Estimated by a model fitted to DFT

Within estimated HSE06, the Cr_i defect next to one C atom in place of a host O atom in monoclinic HfO2 (P21/c) is found to have a binding energy (positive if they attract) (C_O(-1) + Cr_i(+1) → C_O–Cr_i(0)) of 2.45 eV.
The Na_i defect immediately neighbouring a single O atom replacing C in C (Fd-3m) was studied in estimated HSE06, where its binding energy of the complex formed via O_C(0) + Na_i(+1) → O_C–Na_i(+1) equals 1.48 eV.